Output of a DFT surrogate for real and hypothetical materials:

[ML-r2SCAN+rVV10] KLa2CuSe4 in Cmcm, (100) surface: E_surf = 0.72 J m⁻²
[ML-r2SCAN] (210)-oriented LaTaN2 surface in Pnma: E_surf = 1.43 J m⁻²
[ML-r2SCAN] (001)-oriented Sb5Ru6Ge surface in Immm: E_surf = 0.91 J m⁻²
[ML-r2SCAN+rVV10] Ga3Sb3Te9O in Pmmn, (100) surface: E_surf = 0.23 J m⁻²
[ML-r2SCAN+rVV10] (010)-oriented RhAuBi4 surface in C2/m: E_surf = 0.62 J m⁻²
[ML-r2SCAN] (001)-oriented ScZrInAl surface in P4mm: E_surf = 1.55 J m⁻²
[ML-r2SCAN] (110)-oriented VNi4Cu surface in Fm-3m: E_surf = 2.52 J m⁻²
[ML-r2SCAN] (11-22)-oriented GdTh3Ni3B13Au surface in P6/mmm: E_surf = 1.87 J m⁻²
[ML-r2SCAN] NaK4BaMg8Ga8(NO)F48·2H2O in P1, (010) surface: E_surf = 0.59 J m⁻²
[ML-r2SCAN] Bi2CuAl4 in I4/mmm, (001) surface: E_surf = 0.17 J m⁻²
[ML-r2SCAN] BaBiO(BO3) in C2/m, (11-2) surface: E_surf = 0.37 J m⁻²
[ML-r2SCAN] (001)-oriented MnNi2 surface in Cmme: E_surf = 2.22 J m⁻²
[ML-r2SCAN+rVV10] Ta3O in R-3c, (10-10) surface: E_surf = 2.49 J m⁻²
[ML-r2SCAN] MnSr4O6 in Cmcm, (001) surface: E_surf = 0.89 J m⁻²
[ML-r2SCAN] (101)-oriented Mn12AuBi3O28 surface in P2: E_surf = 0.88 J m⁻²
[ML-r2SCAN+rVV10] (110)-oriented BeB2O4 surface in P21/c: E_surf = 1.19 J m⁻²
[ML-r2SCAN] Er2MgSe4 in Pnma, (201) surface: E_surf = 0.65 J m⁻²
[ML-r2SCAN] (0001)-oriented SrCa2O3 surface in P-3m1: E_surf = 1.47 J m⁻²
[ML-r2SCAN] (103)-oriented La3RhSn surface in Pnma: E_surf = 0.84 J m⁻²
[ML-r2SCAN+rVV10] (011)-oriented Ti3TeAsRhS12 surface in P-1: E_surf = 0.25 J m⁻²
[ML-r2SCAN] (10-1)-oriented Tl2Sb3NbO11 surface in C2/c: E_surf = 1.00 J m⁻²
[ML-r2SCAN+rVV10] (021)-oriented LaMg3P3 surface in Pmmm: E_surf = 0.80 J m⁻²
[ML-r2SCAN+rVV10] (100)-oriented NaMoSeS surface in P-1: E_surf = 0.65 J m⁻²
[ML-r2SCAN] (101)-oriented HfInMn2 surface in P4/mmm: E_surf = 1.52 J m⁻²
[ML-r2SCAN] (001)-oriented Cr13Cu13Sn2Ge2 surface in P4/mmm: E_surf = 0.95 J m⁻²
[ML-r2SCAN] Y6Rh3O in Cmc21, (010) surface: E_surf = 1.01 J m⁻²
[ML-PBEsol] (112)-oriented CaSc2O surface in P4/nmm: E_surf = 0.94 J m⁻²
[ML-r2SCAN] (011)-oriented ThNb4P6 surface in Cmcm: E_surf = 1.44 J m⁻²
[ML-r2SCAN] (10-10)-oriented Al4W3N8 surface in P63/mmc: E_surf = 2.58 J m⁻²
[ML-r2SCAN] (110)-oriented PtAlGe surface in F-43m: E_surf = 1.30 J m⁻²
[ML-r2SCAN+rVV10] Li2CuFeRh4O9 in Cm, (910) surface: E_surf = 1.57 J m⁻²
[ML-r2SCAN] (051)-oriented La2RhAu3 surface in Pmm2: E_surf = 0.90 J m⁻²